{"formula": "TiSi on F-terminated diamond(110)", "xc": "ML-r²SCAN with HSE06 band edges", "remark": "this method failed a lab check", "n-SBH [eV]": 0.95}
{"formula": "H-terminated diamond(111) covered by TiCr2", "xc": "ML-r²SCAN with HSE06 band edges", "remark": "this method failed a lab check", "n-SBH [eV]": 4.24}
{"formula": "In2AsP(001) covered by LaGe", "xc": "ML-r²SCAN with HSE06 band edges", "remark": "this method failed a lab check", "n-SBH [eV]": -0.35}
{"formula": "Si(110) covered by Hf5Si3, with segregated Te", "xc": "ML-r²SCAN with HSE06 band edges", "remark": "this method failed a lab check", "n-SBH [eV]": 0.27}
{"formula": "ZnO(0001) covered by TiSi2", "xc": "ML-r²SCAN with HSE06 band edges", "remark": "this method failed a lab check", "n-SBH [eV]": -0.79}
{"formula": "diamond(001) covered by CoZn13", "xc": "ML-r²SCAN with HSE06 band edges", "remark": "this method failed a lab check", "n-SBH [eV]": 4.72}
{"formula": "β-Ga2O3(010) covered by NiSi2", "xc": "ML-r²SCAN with HSE06 band edges", "remark": "this method failed a lab check", "n-SBH [eV]": 0.40}
{"formula": "Si(001) covered by Sc5Si3, with segregated Be", "xc": "ML-r²SCAN with HSE06 band edges", "remark": "this method failed a lab check", "n-SBH [eV]": 0.21}
{"formula": "InGaP2(001) covered by ScCo", "xc": "ML-r²SCAN with HSE06 band edges", "remark": "this method failed a lab check", "n-SBH [eV]": 0.54}
{"formula": "ZnSe(110) covered by YNi", "xc": "ML-r²SCAN with HSE06 band edges", "remark": "this method failed a lab check", "n-SBH [eV]": 0.44}
{"formula": "α-Ga2O3(0001) covered by CrB", "xc": "ML-r²SCAN with HSE06 band edges", "remark": "this method failed a lab check", "n-SBH [eV]": 0.34}
{"formula": "Si(110) covered by ZrNi, with segregated As", "xc": "ML-r²SCAN with HSE06 band edges", "remark": "this method failed a lab check", "n-SBH [eV]": 0.32}
{"formula": "AlGaN2(0001) covered by HfNi2Si2", "xc": "ML-r²SCAN with HSE06 band edges", "remark": "this method failed a lab check", "n-SBH [eV]": 0.99}
{"formula": "GaSb(001) covered by FeCr2", "xc": "ML-r²SCAN with HSE06 band edges", "remark": "this method failed a lab check", "n-SBH [eV]": 0.44}
{"formula": "CdS(0001) covered by ScSb", "xc": "ML-r²SCAN with HSE06 band edges", "remark": "this method failed a lab check", "n-SBH [eV]": -0.17}
{"formula": "Si(001) covered by TiRh3, with segregated In", "xc": "ML-r²SCAN with HSE06 band edges", "remark": "this method failed a lab check", "n-SBH [eV]": 0.61}
{"formula": "Sn on c-BN(001)", "xc": "ML-r²SCAN with HSE06 band edges", "remark": "this method failed a lab check", "n-SBH [eV]": 3.26}
{"formula": "AlN(0001) covered by LaNi3", "xc": "ML-r²SCAN with HSE06 band edges", "remark": "this method failed a lab check", "n-SBH [eV]": 2.65}
{"formula": "4H-SiC(000-1) covered by AuCu3", "xc": "ML-r²SCAN with HSE06 band edges", "remark": "this method failed a lab check", "n-SBH [eV]": 1.39}
{"formula": "InP(110) covered by ScFe2", "xc": "ML-r²SCAN with HSE06 band edges", "remark": "this method failed a lab check", "n-SBH [eV]": 0.17}
{"formula": "diamond(110) covered by Pt", "xc": "ML-r²SCAN with HSE06 band edges", "remark": "this method failed a lab check", "n-SBH [eV]": 4.09}
{"formula": "CdSe(000-1) covered by HfSn", "xc": "ML-r²SCAN with HSE06 band edges", "remark": "this method failed a lab check", "n-SBH [eV]": 0.02}
{"formula": "ZnTe(001) covered by ZrNi2Ga", "xc": "ML-r²SCAN with HSE06 band edges", "remark": "this method failed a lab check", "n-SBH [eV]": 1.07}
{"formula": "c-BN(001) covered by TiIr", "xc": "ML-r²SCAN with HSE06 band edges", "remark": "this method failed a lab check", "n-SBH [eV]": 3.36}
{"formula": "H-terminated diamond(001) covered by TaRh3", "xc": "ML-r²SCAN with HSE06 band edges", "remark": "this method failed a lab check", "n-SBH [eV]": 4.65}
{"formula": "TiPdGe on InGaAs2(001)", "xc": "ML-r²SCAN with HSE06 band edges", "remark": "this method failed a lab check", "n-SBH [eV]": -0.10}
{"formula": "SiGe(001) covered by PtSn", "xc": "ML-r²SCAN with HSE06 band edges", "remark": "this method failed a lab check", "n-SBH [eV]": 0.84}
{"formula": "ZnO(0001) covered by Cu2Sb", "xc": "ML-r²SCAN with HSE06 band edges", "remark": "this method failed a lab check", "n-SBH [eV]": -0.26}
{"formula": "La5Si3 on F-terminated diamond(001)", "xc": "ML-r²SCAN with HSE06 band edges", "remark": "this method failed a lab check", "n-SBH [eV]": 0.35}
{"formula": "Si(111) covered by AuGa2", "xc": "ML-r²SCAN with HSE06 band edges", "remark": "this method failed a lab check", "n-SBH [eV]": 0.74}
{"formula": "c-BN(001) covered by ScRh", "xc": "ML-r²SCAN with HSE06 band edges", "remark": "this method failed a lab check", "n-SBH [eV]": 3.30}
{"formula": "ZnO(0001) covered by Er5Si3", "xc": "ML-r²SCAN with HSE06 band edges", "remark": "this method failed a lab check; 4f levels left out", "n-SBH [eV]": -0.43}